A fitted model's guesses for possibly hypothetical materials:

Task: estimate the ML-r2SCAN meta-GGA result for Zr6Cr16Ge7 (Fm-3m, No. 225).
Answer: average phonon frequency ⟨ω⟩ 190 cm⁻¹

Q: What does ML-r2SCAN+SOC give for C9H9S3O5 (P21)?
A: The r2SCAN+SOC band gap is 1.24 eV.